# Approximate values from a learned model for possibly hypothetical materials (not calculations)

ML-r2SCAN, quasi-harmonic to first order predicts that HfO16Zr7 (space group P42/mcm, tetragonal) has a mean linear thermal expansion at 300 K by r2SCAN of 9.4 10⁻⁶/K. ML-r2SCAN gives AlIn2Ni3 (space group P-6m2, hexagonal) a shear modulus of 62 GPa. ML-r2SCAN predicts that Fe4IrSm (space group P-6m2, hexagonal) (remark: 4f levels left out) has a predicted band gap of 0.00 eV. ML-r2SCAN with HSE06 band edges gives a Ti3AlC2/Si(100) stack, with interfacial Pt (remark: this method failed a lab check) an electron barrier of 0.44 eV. ML-r2SCAN+U predicts that Al3F5O2 (space group Cc, monoclinic) has an energy of formation of -3.66 eV/atom. ML-r2SCAN predicts that Ca2HoSbO6 (space group P21/c) has a static permittivity of 17.8. ML-r2SCAN+rVV10 predicts that B5H8N10 (space group P21, monoclinic) has a hole mass of 8.7 m_e. ML-RPBE predicts that a (132)-oriented surface of Cu4FeRh2 (space group C2/m, monoclinic) has an adsorption energy of H by RPBE of -0.37 eV. ML-r2SCAN gives Al3C3Sc (space group P63/mmc, hexagonal) a mean electron mass of 0.39 m_e. ML-r2SCAN gives dilute-limit Cu incorporation in W (space group Im-3m, cubic) a heat of solution from its element of 1.63 eV. ML-r2SCAN with HSE06's shift gives amorphous Hf70Si13W12Ti5 oxynitride with 44% N (remark: a learned potential made the glass; this method failed a lab check) a predicted Tauc gap of 3.20 eV. ML-r2SCAN on a learned potential's paths gives Ca migration by the interstitial mechanism in Ca2Sn (space group Fm-3m) (charge: 2, path: the easiest) a migration barrier of 0.61 eV. ML-HSE06+SOC predicts that an InPSb (Sb content 37.5%)/In0.75Al0.25As0.875Sb0.125 heterostructure, coherently strained to (001)-oriented GaSb (remark: this method failed a lab check) has an electron barrier from the first layer into the second of -0.12 eV. ML-RPBE gives a (114)-oriented surface of Au2P3Pd2Sr2 (space group I-4m2, tetragonal) an adsorption energy of H by RPBE of -0.11 eV. ML-r2SCAN+rVV10 predicts that Hf0.5Ti0.22La0.16Zr0.12O1.92 glass (remark: a learned potential made the glass) has a density of 7.31 g/cm³. ML-r2SCAN+rVV10 with HSE06 band edges predicts that F-43m GaAs(100) with a F-43m ZnS(110) overlayer has a valence offset (film less substrate) of -1.41 eV. ML-r2SCAN predicts that a (010)-oriented surface of B3P2 (space group Cmcm, orthorhombic) has a work function of 5.07 eV. ML-r2SCAN gives the (001) surface of Sc5Be2Nb5Si2B2 (space group I4/mcm) a surface energy of 1.68 J/m2. ML-r2SCAN predicts that AuCaLaSi3 (space group Fmmm, orthorhombic) has a shear modulus of 56 GPa. ML-r2SCAN with HSE06's shift gives amorphous Ir53Ta24Si23 oxide (remark: a learned potential made the glass; this method failed a lab check) a predicted Tauc gap of 4.05 eV. ML-GW (G₀W₀@r2SCAN) gives Bi3Br3Cs3I7Mn2 (space group Cm, monoclinic) a predicted band gap of 1.81 eV. ML-r2SCAN predicts that Pd4Si2Y (space group P42/mnm, tetragonal) has a phonon-limited resistivity at 300 K of 34.3 μΩ cm. ML-r2SCAN predicts that IrMo16Ni31 (space group Fmm2, orthorhombic) has a predicted band gap of 0.00 eV. ML-r2SCAN predicts that a (10-11)-oriented surface of HfO3Zr2 (space group P-31m, trigonal) has a work function of 3.08 eV.